Surrogate-model predictions

According to estimated HSE06, the nearest-neighbour pair of Mn at an interstitial site and Be at an interstitial site in CuAu-I ordered InGaAs2 in P-4m2 (an ordered alloy) (remark: shallow levels aren't counted) has a (+1/0) level measured from the valence band maximum of 0.59 eV. At the surrogate HSE06 level, a complex of cadmium in place of one aluminum atom and an extra, interstitial carbon atom in theta-Al2O3 in C2/m (remark: shallow levels aren't counted) shows a thermodynamic charge transition level (-2/-3) from the valence band of 5.73 eV. According to surrogate HSE06, the Cu_Hf substitutional defect adjacent to Si occupying one Hf site in HfO2 in Pca21 (remark: shallow levels aren't counted) has a +1/0 level relative to the VBM of 0.76 eV. According to estimated HSE06, C on N's site next to Na on Si's site in β-Si3N4 (remark: shallow levels aren't counted) has a position of the +3/+2 level above the VBM of 0.09 eV. According to ML-HSE06, a complex of Cl replacing an O atom and a Sn_Ge substitution in α-quartz GeO2 (remark: shallow levels aren't counted) has a 0/-1 level, VBM-referenced of 5.43 eV. According to estimated HSE06, Al on Ce's site next to Be on Ce's site in ceria (CeO2) in Fm-3m (remark: shallow levels aren't counted) has a transition level above valence band (-1/-3) of 1.57 eV. According to estimated DFT-HSE06, Be on Si's site next to vanadium (V, which isn't a vacancy) on Si's site in 4H-SiC in P63mc (remark: shallow levels aren't counted) has a transition level above valence band (0/-1) of 0.65 eV. According to ML-estimated HSE06, Ga at a site normally held by Zr immediately neighbouring Fe on the Zr sublattice in HfZrO4 in Pc (an ordered alloy) (remark: shallow levels aren't counted) has a +2/+1 charge-state transition energy above the VBM of 0.41 eV. At the surrogate HSE06 level, Sc in place of one Sn atom paired with Te substituting for O in rutile SnO2 (remark: shallow levels aren't counted) shows a location of ε(+1/0) above the valence band edge of 1.8 eV. At the surrogate HSE06 level, substitutional fluorine on the arsenic sublattice beside a B_As substitution in zinc-blende BAs (remark: shallow levels aren't counted) shows a -1/-2 thermodynamic level (from VBM) of 1.54 eV. At the surrogate HSE06 level, the C_N-I_N complex in wurtzite AlN in P63mc (remark: shallow levels aren't counted) shows a +1/-1 charge-state transition energy above the VBM of 4.86 eV. According to estimated HSE06, the Cl interstitial directly beside C on the N sublattice in wurtzite GaN in P63mc (remark: shallow levels aren't counted) has a ε(+1/0) − E_V of 0.52 eV. At the ML-estimated HSE06 level, Fe on Cd's site next to P on Te's site in zinc-blende CdTe (remark: shallow levels aren't counted) shows a location of ε(+1/0) above the valence band edge of 0.13 eV. At the surrogate HSE06 level, one Cl atom in place of a host N atom as a nearest neighbour of Cu on the B sublattice in h-BN in P63/mmc (remark: shallow levels aren't counted) shows a ε(-1/-2) − E_V of 5.46 eV. According to surrogate HSE06, the nearest-neighbour configuration of Ca occupying one Ge site and Zn on the Ge sublattice in germanium (remark: shallow levels aren't counted) has a (0/-1) level measured from the valence band maximum of 0.09 eV. According to estimated HSE06, the nearest-neighbour configuration of the Be_C substitutional defect and the Mn-on-C substitution in diamond (remark: shallow levels aren't counted) has a transition level above valence band (+1/0) of 2.11 eV. According to estimated HSE06, Ag occupying one Ga site in the first coordination shell of F on the O sublattice in β-Ga2O3 (remark: shallow levels aren't counted) has a transition level for +1/0 relative to the VBM of 1.01 eV. At the ML-HSE06 level, sodium on the zinc site beside copper substituting for zinc in zinc-blende ZnS (remark: shallow levels aren't counted) shows a 0/-1 thermodynamic level (from VBM) of 0.49 eV. According to ML-HSE06, substitutional Ca on the Ga site directly beside In occupying one Zn site in InGaZnO4 in P2/m (an ordered alloy) (remark: shallow levels aren't counted) has a +1/0 ionization level above the VBM of 0.2 eV. At the ML-predicted HSE06 level, the 1NN complex of substitutional S on the O site with one Nb atom in place of a host In atom in bixbyite In2O3 (remark: shallow levels aren't counted) shows a location of ε(+8/+6) above the valence band edge of 0.36 eV. According to estimated HSE06, a nearest-neighbor pair of an O atom occupying a La site and Ga substituting for O in A-La2O3 (remark: shallow levels aren't counted) has a ε(0/-2) above the valence band maximum of 3.55 eV. According to ML-predicted HSE06, the Y_Si-Zn_Si pair in α-quartz SiO2 (remark: shallow levels aren't counted) has a ε(0/-1) − E_V of 2.37 eV. At the estimated HSE06 level, the Co_i-Cu_i pair in diamond cubic Si in Fd-3m (remark: shallow levels aren't counted) shows a +2/+1 charge-state transition energy above the VBM of 0.55 eV. At the ML-predicted HSE06 level, B substituting for Al with one H atom in an interstitial position as its nearest neighbour in zinc-blende AlAs in F-43m (remark: shallow levels aren't counted) shows a transition level above valence band (+1/-1) of 0.98 eV. At the ML-HSE06 level, Hf on In's site next to P on In's site in zinc-blende InP in F-43m (remark: shallow levels aren't counted) shows a ε(+3/+2) − E_V of 0.61 eV. At the ML-estimated HSE06 level, a complex of Fe on the Ti site and interstitial H in tetragonal SrTiO3 in I4/mcm (remark: shallow levels aren't counted) shows a thermodynamic charge transition level (+3/+2) from the valence band of 0.39 eV.